Estimates for ideal, clean interfaces

estimated r²SCAN+rVV10 predicts that Pnma Ni2Si(101) on Pa-3 PdAs2(111) has a work of separation of 2.63 J/m².

estimated r²SCAN+rVV10 gives AgMg(110) on NbB(111) (CrB structure) (remark: this method has passed no lab check, and failed one on pairs that react) a work of separation of 2.62 J/m².

estimated r²SCAN+rVV10 predicts that the interface between Ag(111) and YB-ended YB2(11−21) (remark: this method has passed no lab check, and failed one on pairs that react) has a work of separation of 1.83 J/m².

estimated r²SCAN+rVV10 gives a Ti4O5(101)/NiSb(10-10) junction a work of separation of 2.43 J/m².

estimated r²SCAN+rVV10 gives an YB4(100)/Ti3AlC2(0001) junction a work of separation of 3.14 J/m².

estimated r²SCAN+rVV10 gives a Fe(110)/DyCl3(010) junction (remark: this method failed a lab check: work of separation) a work of separation of 0.87 J/m².

estimated r²SCAN+rVV10 gives a TeO2(100)/RbHoO2(10-14) junction a work of separation of 0.96 J/m².

estimated r²SCAN+rVV10 predicts that a SbI3(01-12)/Li3P(10-10) junction has a work of separation of 0.87 J/m².

estimated r²SCAN+rVV10 predicts that the interface between Ag(111) and ZnWO4(010) (remark: this method failed a lab check: a work of adhesion's change between two substrates) has a work of separation of 0.62 J/m².

estimated r²SCAN+rVV10 predicts that a ZrSe3(001)/SrZnF4(001) junction has a work of separation of 0.26 J/m².

estimated r²SCAN+rVV10 gives a LaPd3(111)/Ir2Si(001) junction a work of separation of 3.23 J/m².

estimated r²SCAN+rVV10 predicts that a Pt6Si5(001)/Cd2GeAs4(100) junction (remark: this method failed a lab check: work of separation) has a work of separation of 1.74 J/m².

estimated r²SCAN+rVV10 predicts that a RuAl(111)/cubic CdSe(111)A junction (remark: this method failed a lab check: work of separation) has a work of separation of 1.98 J/m².

estimated r²SCAN+rVV10 predicts that Co(0001) on PtCoO2(11−20) (delafossite structure) (remark: this method has passed no lab check, and failed one on pairs that react) has a work of separation of 3.13 J/m².

estimated r²SCAN+rVV10 predicts that Pm-3m YPt3(110) on P-4m2 InGaP2(112) [zincblende (110)] (remark: this method failed a lab check: work of separation) has a work of separation of 3.44 J/m².

estimated r²SCAN+rVV10 predicts that a FePt(100)/BaMoO3(100) junction has a work of separation of 3.31 J/m².

estimated r²SCAN+rVV10 gives a HgIn(10-14)/Li3P(10-10) junction (remark: this method failed a lab check: work of separation) a work of separation of 0.9 J/m².

estimated r²SCAN+rVV10 predicts that a Sr3SnO(100)/TaSb2(20-1) junction has a work of separation of 1.62 J/m².

estimated r²SCAN+rVV10 predicts that the interface between La(001) and ZnF2(110) (remark: this method failed a lab check: a work of adhesion's change between two substrates) has a work of separation of 2.3 J/m².

estimated r²SCAN+rVV10 gives a MnPd(110)/Nb5Te4(100) junction a work of separation of 1.15 J/m².

estimated r²SCAN+rVV10 predicts that the interface between Sn(100) and Bi2O3(010) (remark: this method failed a lab check: a work of adhesion's change between two substrates) has a work of separation of 0.57 J/m².

estimated r²SCAN+rVV10 predicts that a Ru2B3(10-10)/LaS(100) junction has a work of separation of 2.32 J/m².

estimated r²SCAN+rVV10 predicts that a CuGaSe2(110)/InI(111) junction has a work of separation of 0.43 J/m².

estimated r²SCAN+rVV10 predicts that a GaGeTe(0001)/CaI2(0001) junction has a work of separation of 0.17 J/m².